A fitted model's guesses for known or invented materials (not simulated directly):

ML-r²SCAN+rVV10 and r²SCAN run on Ca₄BiSbO (I4mm) finished: maximum effective transverse piezoelectric coefficient e31,f = 0.6 C/m²
ML-r2SCAN meta-GGA run on Ag₄ZrS₄ (I4̄2m) finished: maximum effective transverse piezoelectric coefficient e31,f = 0.36 C/m²
ML-r2SCAN meta-GGA run on K₂Sr₂Si₃O₉ (Pmc2₁) finished: maximum effective transverse piezoelectric coefficient e31,f = 0.14 C/m²
ML-r2SCAN meta-GGA run on PbBi₂V₂O₉ (Cmc2₁) finished: maximum effective transverse piezoelectric coefficient e31,f = 1.9 C/m²
ML-r2SCAN meta-GGA run on Cd₄Si₂HgBiSe₁₁ (P2) finished: maximum effective transverse piezoelectric coefficient e31,f = 0.4 C/m²
ML-r²SCAN+rVV10 and r²SCAN run on NaLiSn₂As₂ (Pc) finished: maximum effective transverse piezoelectric coefficient e31,f = 0.23 C/m²
ML-r2SCAN meta-GGA run on Ba₃Sr₂Pr₂Ge₂O₁₁ (P1) finished: maximum effective transverse piezoelectric coefficient e31,f = 0.7 C/m²
ML-r2SCAN meta-GGA run on BaZn₃ScAlO₇ (P6₃mc) finished: maximum effective transverse piezoelectric coefficient e31,f = 1.2 C/m²
ML-r2SCAN meta-GGA run on Be₂Si₂As₃P (C2) finished: maximum effective transverse piezoelectric coefficient e31,f = 0.19 C/m²
ML-r²SCAN+rVV10 and PBEsol+U run on PtMnIn₄S₈ (Cm) finished: maximum effective transverse piezoelectric coefficient e31,f = 0.4 C/m²
ML-r2SCAN meta-GGA run on Cu2CdSnS4 (I-42m) finished: maximum effective transverse piezoelectric coefficient e31,f = 0.32 C/m²
ML-r2SCAN meta-GGA run on TlH₂VS₃ (Pna2₁) finished: maximum effective transverse piezoelectric coefficient e31,f = 0.35 C/m²
ML-r2SCAN meta-GGA run on SrZnO₂ (P3₁21) finished: maximum effective transverse piezoelectric coefficient e31,f = 2.1 C/m²
ML-r²SCAN+rVV10 and HSE06 run on ZrV₂P₃Se₉S₃ (P1) finished: maximum effective transverse piezoelectric coefficient e31,f = 0.16 C/m²
ML-r²SCAN+rVV10 and r²SCAN run on gamma-Sb₂O₃ finished: maximum effective transverse piezoelectric coefficient e31,f = 0.34 C/m²
ML-r2SCAN meta-GGA run on AgPd(AsF₄)F₂ (P1) finished: maximum effective transverse piezoelectric coefficient e31,f = 0.5 C/m²
ML-r²SCAN+rVV10 and r²SCAN run on Ag₂HgSiTeSe₃ (Cm) finished: maximum effective transverse piezoelectric coefficient e31,f = 0.6 C/m²
ML-r²SCAN and HSE06 run on Cr₂SiAg₂Se₂O₁₄ (Cc) finished: maximum effective transverse piezoelectric coefficient e31,f = 0.5 C/m²
ML-r²SCAN+U and HSE06 run on In₇GeVO₈ (F4̄3m) finished: maximum effective transverse piezoelectric coefficient e31,f = 0.6 C/m²
ML-r2SCAN meta-GGA run on MnAl₂SiAg₂Te₃S₄ (C222₁) finished: maximum effective transverse piezoelectric coefficient e31,f = 0.19 C/m²
ML-r2SCAN meta-GGA run on Rh₄SiS₈ (R3m) finished: maximum effective transverse piezoelectric coefficient e31,f = 0.18 C/m²
ML-r2SCAN meta-GGA run on LiZnAs (F4̄3m) finished: maximum effective transverse piezoelectric coefficient e31,f = 0.7 C/m²
ML-r²SCAN+rVV10 and r²SCAN run on HgBi₄P₄S (R3m) finished: maximum effective transverse piezoelectric coefficient e31,f = 0.5 C/m²
ML-r2SCAN meta-GGA run on BaSrCuAg₇Te₂F₁₀ (Cc) finished: maximum effective transverse piezoelectric coefficient e31,f = 0.4 C/m²